GaSb/In0.125Al0.875As0.125Sb0.875 on InP(001)
functional: ML-HSE06+SOC
remark: this method failed a lab check
electron barrier from the first layer into the second: -0.06 eV

germanium/SiGe (Ge fraction 0.1875) heterojunction on a (001) GaAs substrate
functional: ML-HSE06+SOC
remark: this method failed a lab check
electron barrier from the first layer into the second: -0.56 eV

CdSeTe (Te fraction 0.0625)/ZnCdSe (Zn fraction 0.0625) heterojunction on a (110) CdSe₀.₆₈₇₅Te₀.₃₁₂₅ substrate
functional: ML-HSE06+SOC
remark: this method failed a lab check
electron barrier from the first layer into the second: -0.04 eV

AlGaAs (Al fraction 0.1875)/indium phosphide heterojunction on a (001) InP substrate
functional: ML-HSE06+SOC
remark: this method failed a lab check
electron barrier from the first layer into the second: -0.06 eV

ZnSeTe (Te fraction 0.0625)/InAlP (In fraction 0.5625) heterojunction on a (001) In₀.₅Al₀.₅As substrate
functional: ML-HSE06+SOC
remark: this method failed a lab check
electron barrier from the first layer into the second: 0.18 eV

In₀.₃₁₂₅Ga₀.₆₈₇₅As₀.₂₅Sb₀.₇₅/Al₀.₇₅Ga₀.₂₅As₀.₁₈₇₅Sb₀.₈₁₂₅ heterojunction on a (001) Al₀.₃₇₅Ga₀.₆₂₅As substrate
functional: ML-HSE06+SOC
remark: this method failed a lab check
electron barrier from the first layer into the second: 0.10 eV

zinc selenide/Hg₀.₅Zn₀.₃₇₅Mg₀.₁₂₅S heterojunction on a (001) Al₀.₆₈₇₅Ga₀.₃₁₂₅As substrate
functional: ML-HSE06+SOC
remark: this method failed a lab check
electron barrier from the first layer into the second: -1.01 eV

SiGe (Ge fraction 0.71875)/In₀.₂₅Al₀.₁₈₇₅Ga₀.₅₆₂₅As₀.₈₇₅Sb₀.₁₂₅ heterojunction on a (001) In₀.₃₇₅Al₀.₆₂₅As substrate
functional: ML-HSE06+SOC
remark: this method failed a lab check
electron barrier from the first layer into the second: 0.12 eV